Predictions of a model fitted to DFT for real and hypothetical materials:

ML-DD-RSH-CAM run on Mg2Cd2Te3Se (C2), Ni_Cd (remark: further charges may be stable) finished: (0/-) charge transition level above the VBM = 2.11 eV
ML-r2SCAN and HSE06 run on Ca2SnO4 (Pbam) finished: optical dielectric constant = 3.50
ML-r2SCAN meta-GGA run on Be in Cu at 500 K finished: ΔG_seg (bulk → GB) = -0.41 eV
ML-HSE06 hybrid DFT run on glassy Te78Ge22 (remark: a learned potential made the glass) finished: predicted bandgap without tail states = 1.24 eV
ML-r2SCAN+rVV10 run on K8Y2CdSi2Ge2Se16 (P1), at 300 K finished: isotopically pure lattice thermal conductivity = 0.42 W m-1 K-1
ML-r2SCAN+D4 run on Ti4GaC2 (Cmcm), (010) facet finished: WF = 3.76 eV
ML-r2SCAN meta-GGA run on Nd3CuSnSe7 (P63), (10-11) facet, from the bulk band edges (remark: 4f levels left out) finished: ionisation energy = 5.35 eV
ML-r2SCAN+rVV10 run on amorphous Ba52Si37Pd11 oxynitride with 39% N (remark: a learned potential made the glass) finished: formation energy per atom = -2.27 eV atom⁻¹
ML-r2SCAN meta-GGA run on glassy Te42Si23Ge20Se15 (remark: a learned potential made the glass) finished: zero-frequency dielectric constant = 13.5
ML-r2SCAN+rVV10 run on Zr3Ga4Sn7O22 (Cmc21), for T = 300 K finished: isotopically pure lattice thermal conductivity = 3.8 W m-1 K-1
ML-r2SCAN meta-GGA run on LaOs4Zn (P-6m2) finished: Drude plasma frequency = 3.93 eV
ML-HSE06 hybrid DFT run on Ba5In6Bi9Pd2Au3 (P-31m) finished: predicted E_gap = 0.00 eV
ML-r2SCAN+rVV10 run on VSi-terminated V3Si(001) covered by Fe(110) (remark: this method failed a lab check) finished: ideal work of separation (W_sep) = 4.51 J/m^2
ML-r2SCAN+U and HSE06 run on FeAs3(PO4)6 (R3) finished: ε(0) = 8.3
ML-r2SCAN meta-GGA run on melt-quenched amorphous Fe79Ti21 (remark: a learned potential made the glass; the modulus is about 15% above a fully relaxed glass's) finished: modulus of elasticity = 132 GPa
ML-r2SCAN meta-GGA run on MnZn (Pm-3m), (111) facet finished: specific surface energy = 1.66 J/m^2
ML-r2SCAN+rVV10 run on SrMoO3(110) covered by Pt(001) (remark: this method failed a lab check) finished: ideal work of separation (W_sep) = 2.32 J/m^2
an ML model of a learned potential run on amorphous As68Sc32 oxide finished: ρ = 3.65 g/cm3
ML-r2SCAN meta-GGA run on Mn5Zn3 (Im-3m) finished: ΔEf = -0.07 eV atom⁻¹
ML-r2SCAN with HSE06 band edges run on ScGa7N8 (Cm), Mg_Ga, optimal growth conditions for forming the defect (remark: further charges may be stable) finished: defect formation energy at mid-gap = 0.71 eV
ML-r2SCAN meta-GGA run on BaZr4TlO8 (Fm-3m) finished: ΔEf = -3.11 eV atom⁻¹
ML-r2SCAN on a learned potential's paths run on TaV2C2 (P21/m), interstitial vanadium diffusion, path: the easiest finished: Em = 1.05 eV
ML-HSE06 + spin-orbit coupling run on AlGaP (Al fraction 0.6875)/In0.0625Ga0.9375As0.1875P0.8125 interface on ZnSe(001) (remark: this method failed a lab check) finished: CBO (In0.0625Ga0.9375As0.1875P0.8125 relative to Al0.6875Ga0.3125P) = 0.35 eV
ML-r2SCAN, quasi-harmonic to first order run on Ba6In4Se3S9 (P-1) finished: mean linear thermal expansion coefficient at 300 K from r2SCAN = 15.1 ppm/K